Properties predicted by machine learning for known or invented materials (not calculations):

crystal	space group	case	method	activation energy for migration [eV]
ordered In$_{0.75}$Ga$_{0.25}$As	P-43m	In diffusion via vacancies, ion charge: 3, path: the easiest	ML-HSE06 on a learned potential's paths	1.65
LiTaO$_{4}$	Pbcn	Li diffusion via vacancies, ion charge: 3, path: the easiest	ML-HSE06 on a learned potential's paths	0.98
Sr$_{2}$PdSnO$_{6}$	P2$_{1}$/c	Sr diffusion via vacancies, ion charge: 2, path: the easiest	ML-r2SCAN on a learned potential's paths	3.10
Ti7V9N18	P63/mmc	N migration by the vacancy mechanism, path: the easiest	ML-r2SCAN on a learned potential's paths	2.68
Ba$_{3}$Ti$_{2}$O$_{7}$	I4/mmm	O diffusion via vacancies, ion charge: -2, path: the easiest	ML-HSE06 on a learned potential's paths	0.68
K2PtF4	P4/mmm	K migration by the vacancy mechanism, charge: 1, path: the easiest	ML-HSE06 on a learned potential's paths	0.47
CdTe	P63mc	Cd migration by the interstitial mechanism, charge: 2, path: the easiest	ML-r2SCAN on a learned potential's paths	0.40
Al$_{5}$C$_{3}$N	P6$_{3}$mc	Al$_{\mathrm{i}}$ migration, ion charge: 3, path: the easiest	ML-HSE06 on a learned potential's paths	0.75
Li$_{2}$In$_{3}$IrS$_{7}$	P6$_{1}$	S$_{\mathrm{i}}$ migration, path: the easiest	ML-HSE06 on a learned potential's paths	0.76
TiNiC	P-62m	C diffusion via vacancies, path: the easiest	ML-r2SCAN on a learned potential's paths	2.63
BeIn$_{4}$Se$_{7}$	C2	Be diffusion via vacancies, ion charge: 2, path: the easiest	ML-r2SCAN on a learned potential's paths	1.81
Al$_{6}$Sn$_{2}$BiSb$_{3}$	I-42d	Al$_{\mathrm{i}}$ migration, ion charge: 3, path: the easiest	ML-r2SCAN on a learned potential's paths	0.58
Ta$_{2}$GaO	P6$_{3}$/mmc	Ta diffusion via vacancies, path: the easiest	ML-r2SCAN on a learned potential's paths	2.45
BeZnSe2	P-4m2	Zn migration by the vacancy mechanism, charge: 2, path: the easiest	ML-HSE06 on a learned potential's paths	1.08
zinc tin phosphide (ZnSnP$_{2}$)	I-42d	Zn$_{\mathrm{i}}$ migration, ion charge: 2, path: the easiest	ML-r2SCAN+rVV10 on a learned potential's paths	0.55
Ta3Se4	P63/m	Se migration by the interstitial mechanism, path: the easiest	ML-r2SCAN on a learned potential's paths	0.65
CuAs2Se4	P42/mbc	Cu migration by the vacancy mechanism, charge: 2, path: the easiest	ML-HSE06 on a learned potential's paths	0.89
aluminum selenide (Al$_{2}$Se$_{3}$)	R-3c	Al$_{\mathrm{i}}$ migration, ion charge: 3, path: the easiest	ML-r2SCAN on a learned potential's paths	1.29
MnPd$_{3}$	Pm-3m	Pd diffusion via vacancies, path: the easiest	ML-r2SCAN on a learned potential's paths	0.94
NaMnFeCl$_{6}$	P321	Na$_{\mathrm{i}}$ migration, ion charge: 1, path: the easiest	ML-r2SCAN+U on a learned potential's paths	0.31
Sn$_{4}$Te$_{3}$	R-3m	Sn$_{\mathrm{i}}$ migration, path: the easiest	ML-r2SCAN+rVV10 on a learned potential's paths	0.35
Y4Cr2Si3Ge3	Immm	Si migration by the vacancy mechanism, path: the easiest	ML-r2SCAN on a learned potential's paths	1.27
LiCu$_{2}$Au$_{8}$	C2/m	Au$_{\mathrm{i}}$ migration, path: the easiest	ML-r2SCAN on a learned potential's paths	0.17
Ta$_{5}$Nb$_{3}$Fe$_{2}$C$_{10}$	P1	C diffusion via vacancies, path: the easiest	ML-r2SCAN on a learned potential's paths	2.90
NbIn$_{3}$PbO$_{7}$	P-31c	Pb diffusion via vacancies, ion charge: 2, path: the easiest	ML-r2SCAN on a learned potential's paths	1.86
LiSrBiN$_{2}$	P4$_{2}$/mmc	N diffusion via vacancies, path: the easiest	ML-r2SCAN on a learned potential's paths	0.97
SrAc2H4S2	I4/mmm	H migration by the vacancy mechanism, charge: 2, path: the easiest	ML-HSE06 on a learned potential's paths	0.83
Dy3CrS6	Pnnm	Dy migration by the interstitial mechanism, charge: 3, path: the easiest	ML-HSE06 on a learned potential's paths	1.49
HfTa4Ru5	P4/mmm	Ta migration by the vacancy mechanism, path: the easiest	ML-r2SCAN on a learned potential's paths	1.80
Tl4PaS4	C2/m	Pa migration by the vacancy mechanism, charge: 2, path: the easiest	ML-HSE06 on a learned potential's paths	1.90
chalcopyrite CdSiSb$_{2}$	-	Cd$_{\mathrm{i}}$ migration, ion charge: 2, path: the easiest	ML-r2SCAN on a learned potential's paths	0.28